However they are worded, all statements below give machine-learned estimates of the named method's results, not calculations or measurements. Some random noise has been added.

The ML-HSE functional places the binding energy (isolated defects minus complex) for neutral pair from neutral constituents for a complex of a Zn interstitial and Zr at the La position in hexagonal lanthanum oxide at 1.0 eV.
Note that the ML-HSE binding energy (positive if they attract) (between neutral defects) for a defect pair of P incorporated on the O sublattice and Bi incorporated on the Ti sublattice in rutile (titania) is 3.32 eV.
The ML-HSE result for the E_bind (energy released on pairing) for neutral pair from neutral constituents of Pd on C's site next to interstitial vanadium in C (Fd-3m) is 5.0 eV.
The predicted complex binding energy (neutral defects, energy released on pairing) for a pair made of an interstitial vanadium atom and a hydrogen atom occupying a nitrogen lattice site in cubic BN (F-43m), using ML-HSE, is about 6.0 eV.
With ML-HSE, the binding energy (neutral pair from neutral constituents, energy released on pairing) for Pd<sub>i</sub>-Cl<sub>O</sub> in cuprite (dicopper oxide) is 1.29 eV.
Our ML-HSE estimate of the E_bind (isolated defects minus complex) for neutral defects for Hf_i-Ti_i in 3C-GaP is 1.0 eV.
Density functional theory with ML-HSE puts the binding energy (positive if they attract) (between neutral defects) for the Ge_{Si}-Znᵢ complex in zircon (ZrSiO₄) at about 0.9 eV.
